Estimates only: a machine-learned model predicted what each named method would give, and no value below is a calculation or measurement. Some random noise has been added.

In ML-estimated HSE06, the neutral-pair binding energy associated with an extra Ti atom between lattice sites and an extra F atom between lattice sites on neighbouring sites in Ge is about 1.6 eV.
Within the ML-estimated HSE06 approximation, the neutral-state binding energy for one Mn atom in place of a host Si atom with Pt at a site normally held by Si as its nearest neighbour in silicon takes the value 0.71 eV.
In this work, the sequential binding energy (energy with which the preformed neutral cluster holds one further neutral interstitial) for the defect in Si (Fd-3m) made by adding an extra vanadium atom between lattice sites to a vacant site bordered by three N in substitutional positions at the ML-estimated HSE06 level is about 2.0 eV.
The ML-estimated HSE06 data give the pair dissociation energy (energy needed to split the neutral pair into isolated neutral defects) for SiGe, ordered as zinc blende (the real alloy is random) with Bi on the Si sublattice sitting right next to Hf at an interstitial site as 0.23 eV.
For the stepwise interstitial binding energy of interstitial Ta held at a dopant-vacancy complex of composition MgV in germanium (remark: all defects neutral), ML-estimated HSE06 yields 2.74 eV.
Within ML-estimated HSE06, the pair binding strength (energy by which the neutral pair lies below its separate neutral constituents) for the first-neighbour pair formed by one Hf atom in an interstitial position and Ta at a site normally held by Ge in Ge comes to 1.66 eV.
Method: ML-estimated HSE06; property: neutral-state binding energy; structure: a defect pair in SiGe with the Zn-on-Ge substitution next to the Na-on-Si substitution; value: about 1.84 eV.
If you need the interstitial-to-cluster binding energy for B at an interstitial site added to a vacancy whose nearest neighbours include two Te in Si (Fd-3m) (remark: all defects neutral), ML-estimated HSE06 gives about 4.3 eV.
System: Ge containing one Zr atom in an interstitial position attached to a cluster of three Mg substituted next to a vacancy; functional: ML-estimated HSE06; trap binding energy (last interstitial only, all species neutral, positive if trapped): about 2.2 eV.
For a system consisting of Na occupying one Si site paired with Ca occupying one Si site at nearest-neighbour distance in Si (remark: all defects neutral), the ML-estimated HSE06 defect-pair binding energy is about 2.88 eV.
With the ML-estimated HSE06 functional, the association energy (energy released on pairing, with all species neutral) for substitutional Au on the Si site and the Fe_i defect on neighbouring sites in SiGe, ordered as zinc blende (the real alloy is random) works out to 1.21 eV.
Entry for Ta at an interstitial site attached to a vacancy decorated with four N on adjacent substitutional sites in germanium (remark: all defects neutral): ML-estimated HSE06 binding energy of the added interstitial = 3.9 eV.
The ML-estimated HSE06 result for the interstitial binding energy (relative to the existing neutral cluster and a distant neutral interstitial, positive if bound) of interstitial Ru trapped by a vacancy whose nearest neighbours include four Ga in Ge (Fd-3m) is 2.7 eV.
